{"formula": "Ca3Cl8Eu", "sg": "R-3m", "case": "at 300 K", "xc": "ML-r2SCAN+rVV10", "isochoric heat capacity [MJ/(m³ K)]": 1.40}
{"formula": "MgMoNa2O10OsSr2", "sg": "P-1", "case": "at 300 K", "xc": "ML-DFT-r2SCAN", "isochoric heat capacity [MJ/(m³ K)]": 2.72}
{"formula": "C12H26O2", "sg": "P-42m", "case": "at 300 K", "xc": "ML-DFT-r2SCAN", "isochoric heat capacity [MJ/(m³ K)]": 1.97}
{"formula": "BrH2N3S3", "sg": "Pmm2", "case": "at 300 K", "xc": "ML-r2SCAN+rVV10", "isochoric heat capacity [MJ/(m³ K)]": 1.61}
{"formula": "Ba2MnO6U", "sg": "Fm-3m", "case": "at 300 K", "xc": "ML-r2SCAN+U", "isochoric heat capacity [MJ/(m³ K)]": 2.32}
{"formula": "Ba2SrIn2As4", "sg": "C2/m", "case": "at 300 K", "xc": "ML-r2SCAN+rVV10", "isochoric heat capacity [MJ/(m³ K)]": 1.33}
{"formula": "NdY3Te6", "sg": "P21/m", "case": "at 300 K", "xc": "ML-DFT-r2SCAN", "isochoric heat capacity [MJ/(m³ K)]": 1.22}
{"formula": "AsO6SbSr", "sg": "C2", "case": "at 300 K", "xc": "ML-DFT-r2SCAN", "isochoric heat capacity [MJ/(m³ K)]": 2.24}
{"formula": "Be8K6O11", "sg": "P-1", "case": "at 300 K", "xc": "ML-DFT-r2SCAN", "isochoric heat capacity [MJ/(m³ K)]": 2.18}
{"formula": "CsSe2O6", "sg": "R-3m", "case": "at 300 K", "xc": "ML-DFT-r2SCAN", "isochoric heat capacity [MJ/(m³ K)]": 1.89}
{"formula": "O20Pd2Zn10Zr3", "sg": "R-3m", "case": "at 300 K", "xc": "ML-DFT-r2SCAN", "isochoric heat capacity [MJ/(m³ K)]": 2.87}
{"formula": "DyMgRbTe3", "sg": "Cmcm", "case": "at 300 K", "xc": "ML-r2SCAN+rVV10", "isochoric heat capacity [MJ/(m³ K)]": 1.12}